1. Ni(111) bonded to Nb₂C(01−11): ML-r2SCAN+rVV10 (remark: this method failed a lab check) work of separation (WoS) 4.2 J/m²
2. CoTa2O6 (space group P42/mnm): ML-r2SCAN+U (remark: without LO-TO splitting) highest optical phonon frequency at Γ 885 1/cm
3. rhombohedral LiLuSe₂ (space group R-3m, no. 166): ML-DFT (r2SCAN) estimated VBM–CBM gap 2.1 eV
4. GaN with a Nd₀.₇La₀.₃O₁.₅ overlayer: ML-r2SCAN with hybrid band edges (remark: a learned potential made the glass; this method failed a lab check; 4f levels left out) conduction band offset E_c(insulator) − E_c(semiconductor) 1.4 eV
5. cubic ordered Al₀.₇₅Ga₀.₂₅ (space group Pm-3m, no. 221): ML-DFT (r2SCAN) enthalpy of formation 0.1 eV per atom
6. glassy Al–Ta–Hf–O (25.7 at.% Al, 8.3 at.% Ta, 2.2 at.% Hf and 63.8 at.% O): ML-r2SCAN with HSE06's shift (remark: a learned potential made the glass; this method failed a lab check) estimated Tauc gap energy E_T 5.0 eV
7. trigonal Li₂Y₄Se₇ (space group P-3m1, no. 164): ML-r2SCAN+rVV10 elastic shear modulus 20 GPa
8. triclinic CsMnCu₂₁Se₁₄ (space group P-1, no. 2), Cs_Se–Se_Cs double antisite, charge: 0: ML-DFT (r2SCAN) site-exchange energy for two neighboring atoms 3.5 eV